# Predictions of a model fitted to DFT for known or invented materials (not calculations)

With an ML model of a dielectric-dependent hybrid + spin-orbit coupling, we obtain for the Ba0.5Ca0.5Zr0.75Ge0.25O3/SrZr0.75Hf0.25O3 heterojunction, (001) orientation, at the in-plane lattice constant of KNbO3 (remark: this method failed a lab check) a conduction band offset of SrZr0.75Hf0.25O3 with respect to Ba0.5Ca0.5Zr0.75Ge0.25O3 of 0.12 eV. Calculations on the Al0.8125Ga0.1875Sb/In0.5Al0.375Ga0.125As0.875P0.125 heterojunction, (001) orientation, at the in-plane lattice constant of GaAs with ML-HSE06 + spin-orbit coupling (remark: this method failed a lab check) yield a conduction band offset of In0.5Al0.375Ga0.125As0.875P0.125 with respect to Al0.8125Ga0.1875Sb of 0.03 eV. Calculations on orthorhombic GaAg2SbO4 (Cmcm) with ML-DFT-r2SCAN yield a rigidity modulus of 23.9 GPa. Calculations on MgRh on Si(110), with segregated Te with ML-r²SCAN with HSE06 band edges (remark: this method failed a lab check) yield a Schottky barrier height for electrons of 0.43 eV. With ML-r²SCAN+rVV10, we obtain for the Pt3Sn(111)–W2B(101) interface (remark: this method failed a lab check) an ideal work of separation of 4.32 J m-2. With ML-DFT-PBEsol, we obtain for hexagonal AgPd3Mg (P63/mmc) a formation energy per atom of -0.30 eV atom⁻¹. Calculations on monoclinic W2GdAgO8 (C2/m) with ML-DFT-HSE06 yield a clamped-ion dielectric permittivity ε(∞) of 4.30. Calculations on the (001) facet of monoclinic Ag7Ir40Ti (Cm) with ML-DFT-r2SCAN yield an E_ads(F) from r2SCAN of -0.13 eV. With ML-DFT-r2SCAN, we obtain for tetragonal Ca3Ga2Si3Pd (I4/mmm) a plasma energy ħω_p of 3.47 eV. With ML-DFT-r2SCAN, we obtain for Pt8Er (I4/mmm) a plasma energy ħω_p of 5.69 eV. Calculations on trigonal ScZnIO6 (P312) (temperature: 300) with ML-DFT-r2SCAN yield a r2SCAN-BTE orientationally averaged lattice thermal conductivity at 300 K in the isotopically pure limit of 4.2 W m⁻¹ K⁻¹. With an ML model of a learned potential, we obtain for amorphous gallium-sulfur (26 at.% Ga and 74 at.% S) a density ρ of 2.67 g/cc. With ML-r²SCAN+rVV10 with HSE06 band edges, we obtain for the RuAl(110)–ZrO2-terminated BaZrO3(001) interface a Schottky barrier height for electrons of 1.72 eV. Calculations on monoclinic NbAs2(001) on a cubic CuI(110) substrate with ML-r²SCAN+rVV10 (remark: this method failed a lab check) yield an ideal work of separation of 1.22 J m-2. Calculations on MoSn on amorphous Al2O3 with ML-DFT-r2SCAN (remark: a learned potential made the glass) yield a work of separation with slabs frozen at the interface geometry of 0.39 J m-2. With ML-r²SCAN+rVV10, we obtain for cubic ScSb(100) on a rhombohedral LaAlO3(0001) substrate, lattice match 4 (remark: this method failed a lab check) an ideal work of separation of 0.90 J m-2.